{"formula": "amorphous Sb57Y33Ta10 oxide", "xc": "an ML model of a learned potential", "mass density (ρ) [g/cm³]": 5.05}
{"formula": "HfAs2Pd2S5O6", "sg": "P21/m", "case": "at 300 K", "xc": "ML-r2SCAN+rVV10", "lattice contribution to thermal conductivity in the isotopically pure limit [W m⁻¹ K⁻¹]": 2.45}
{"formula": "Ba2Ni3Pd2", "sg": "Pmma, orthorhombic", "xc": "ML-r²SCAN", "formation energy from the elements [eV/atom]": -0.17}
{"formula": "Nb2MoO5At6", "sg": "C2, monoclinic", "case": "(100) slab", "xc": "ML-r2SCAN+D4", "ionization potential [eV]": 5.44}